Estimates, from a fitted model

Each compound, then its ML-estimated lattice constant a [Å]
CsAlZnF6 [Fd-3m] is 9.82
Na3Nb33.96Ta0.04Al2O64 [R-3] is 9.32
Li3NdAs2 [P-3m1] is 4.249
BaBiBrO2 [I4/mmm] is 5.275
EuCu2Sc1.77Ge0.23 [I4/mmm] is 6.95
EuPd [Pm-3m] is 4.200
MoP5 [P6322] is 6.231
CoCu3 [Pm-3m] is 3.541
H10GeClC6 [P41] is 10.20
La3Ba2N6 [I4/mmm] is 4.690
Sr2GdOsO6 [Fm-3m] is 7.68
BaSi3PtS9 [P-6c2] is 8.76
CeP2H2Se6 [P-3m1] is 8.71
ScB2C2 [P4/mbm] is 5.017
K0.94Na0.78Mn3Au0.22 [Pm-3m] is 6.70
RbZnCl3 [P63/mmc] is 7.61
Fe2.63Ga0.37O4 [Fd-3m] is 8.38
NaFeC3N3 [R-3] is 7.06
BCl4MnF3 [Pm-3m] is 7.13
SrCo2AsVO8 [R-3] is 6.61
Ag0.99Au0.01CrSe2 [R3m] is 3.700
BaMn1.79Ni0.21As2 [I4/mmm] is 4.087
AgCdPS4 [I-4] is 6.43
LaAl2Pd2 [I4/mmm] is 4.383
K2ReMo3O12 [P63] is 8.23
NdNa3O2 [P42/mnm] is 5.627
K3RuH24O12F6 [R-3c] is 9.50
Ta2PbC [P63/mmc] is 3.283
Sm4MgO [F-43m] is 9.66
TbAl3Pt2 [P6/mmm] is 5.736
Tb2FeSe2 [I4/mmm] is 4.894
HoMn2Hg2 [I4/mmm] is 4.996